README: all listed values are machine-learned estimates of what the stated method would give and should not be cited as calculations or measurements. Some random noise has been added.

Checked the surrogate HSE06 binding energy (positive if they attract) (between neutral defects) for a Clᵢ-Mo_Al pair in θ-Al₂O₃ (C2/m) and got 2.8 eV.
In this work, the binding energy Eb (positive = bound) for neutral defects for the Ni-Zn pair (Ni_i–Zn_i) in elemental silicon at the surrogate HSE06 level is about 0.5 eV.
Within surrogate r2SCAN+rVV10, the work of separation for the In (101)/TiSi-terminated Ti5Si3 (10-11) (Mn5Si3 type) stack with 2.5e14 atoms/cm² of zirconium between the layers (remark: this method has passed no lab check, and failed one on pairs that react) comes to 2.3 J/m2.
The entry for Ba (110) on TaN-terminated Ta2N (10-11) (ε-Fe2N type) with an amount of oxygen equivalent to 1/2 ML between them (remark: this method has passed no lab check, and failed one on pairs that react) records the surrogate r2SCAN+rVV10 work of adhesion (energy per area to part the interface into relaxed surfaces, leaving the impurity where the energy is lower) as 1.6 J/m2.
